Estimated by a model fitted to DFT

ZrHfO4 (space group Pc, No. 7), W-Li pair (W_Zr–Li_Zr), ordered alloy phase by ML-estimated DFT-HSE06 => pair binding energy for Fermi energy at the conduction band edge (positive = bound) -1.17 eV
Cu2O (space group Pn-3m), Sc on Cu's site next to W on Cu's site by estimated DFT-HSE06 => pair binding energy for Fermi energy at the valence band edge (positive = bound) -0.82 eV
diamond-cubic Ge, K-Sb pair (K_i–Sb_Ge) by ML-predicted DFT-HSE06 => pair binding energy for Sb_Ge⁺ + K_i⁺ → (Sb_Ge-K_i)²⁺ (positive = bound) -0.25 eV
wurtzite AlN (space group P63mc, No. 186), Li-Ge pair (Li_i–Ge_Al) by ML-predicted DFT-HSE06 => pair binding energy for Fermi energy at mid-gap (positive = bound) -0.55 eV
sinoite (Si2N2O), In-C pair (In_Si–C_Si) by ML-DFT-HSE06 => pair binding energy for C_Si⁺ + In_Si⁰ → (C_Si-In_Si)⁺ (positive = bound) 0.91 eV
wurtzite GaN, Se-P pair (Se_N–P_N) by surrogate DFT-HSE06 => pair binding energy for Fermi energy at the conduction band edge (positive = bound) -0.02 eV
cubic Sc2O3, H-Cl pair (H_i–Cl_i) by ML-DFT-HSE06 => pair binding energy for Cl_i²⁺ + H_i⁺ → (Cl_i-H_i)³⁺ (positive = bound) -0.2 eV
diamond cubic Si, Ni-Al pair (Ni_Si–Al_Si) by ML-DFT-HSE06 => pair binding energy for Al_Si⁻ + Ni_Si²⁺ → (Al_Si-Ni_Si)⁺ (positive = bound) 1.27 eV
2H-WSe2, Co-Ga pair (Co_i–Ga_W) by ML-predicted DFT-HSE06 => pair binding energy for neutral pair from neutral constituents (positive = bound) 1.82 eV
rutile TiO2 (space group P42/mnm), Ga on Ti's site next to interstitial Co by estimated DFT-HSE06 => pair binding energy for Fermi level at the host's own trapped hole's level (positive = bound) 0.39 eV
antiferrodistortive TiSrO3, Zr-Li pair (Zr_Sr–Li_Sr) by ML-DFT-HSE06 => pair binding energy for Li_Sr⁰ + Zr_Sr²⁺ → (Li_Sr-Zr_Sr)²⁺ (positive = bound) 0.05 eV
α-Al2O3 (space group R-3c, No. 167), Fe-Cd pair (Fe_i–Cd_Al) by estimated DFT-HSE06 => pair binding energy for Cd_Al⁻ + Fe_i⁰ → (Cd_Al-Fe_i)⁻ (positive = bound) 0.34 eV
beta-Ga2O3, F-Al pair (F_i–Al_Ga) by ML-DFT-HSE06 => pair binding energy for Al_Ga⁰ + F_i⁺ → (Al_Ga-F_i)⁺ (positive = bound) 0.13 eV
3C-SiC (space group F-43m), Ge on Si's site next to Zn on Si's site by ML-estimated DFT-HSE06 => pair binding energy for Ge_Si⁰ + Zn_Si⁻ → (Ge_Si-Zn_Si)⁻ (positive = bound) -0.05 eV
HfO2 (space group Pca21, No. 29), Co-In pair (Co_i–In_Hf) by ML-DFT-HSE06 => pair binding energy for In_Hf⁻ + Co_i⁰ → (In_Hf-Co_i)⁻ (positive = bound) 0.27 eV
zinc blende SiGe, Mn-P pair (Mn_i–P_Si), ordered alloy phase by estimated DFT-HSE06 => pair binding energy for Fermi energy at the valence band edge (positive = bound) -0.45 eV